Estimates from a network trained on simulations for possibly hypothetical materials (not simulated directly)

ML-r2SCAN+rVV10 gives Y₃AlIr in #221 (remark: without LO-TO splitting) a highest optical phonon frequency at Γ of 221 1/cm.
ML-r2SCAN+rVV10 predicts that Cs₃La₂InTe₆ in #60 (remark: without LO-TO splitting) has a highest optical phonon frequency at Γ of 169 1/cm.
ML-r2SCAN meta-GGA predicts that HfZr₃Sn₅B₂Rh₁₀ in #146 (remark: without LO-TO splitting) has a highest optical phonon frequency at Γ of 557 1/cm.
ML-r2SCANh predicts that YTa₃BeSiO₁₂ in #164 (remark: without LO-TO splitting) has a highest optical phonon frequency at Γ of 1015 1/cm.
ML-r2SCAN+rVV10 predicts that Al₂GeTe in #122 (remark: without LO-TO splitting) has a highest optical phonon frequency at Γ of 386 1/cm.
ML-HSE06 hybrid DFT predicts that Sr₆Sn₉S₁₆O₈ in #127 (remark: without LO-TO splitting) has a highest optical phonon frequency at Γ of 688 1/cm.
ML-r2SCAN+U predicts that RhBO₂F₂ in #15 (remark: without LO-TO splitting) has a highest optical phonon frequency at Γ of 1289 1/cm.
ML-r2SCAN+rVV10 predicts that Ba₂Sr₂BiAsO in #107 (remark: without LO-TO splitting) has a highest optical phonon frequency at Γ of 263 1/cm.